orthorhombic NiSi8Zr4 (Pmm2)
functional: ML-DFT-r2SCAN
plasma frequency: 3.23 eV

trigonal BNb3Si4V3 (P-31m)
functional: ML-r²SCAN, quasi-harmonic to first order
mean linear thermal expansion at 300 K by r2SCAN: 6.7 10⁻⁶/K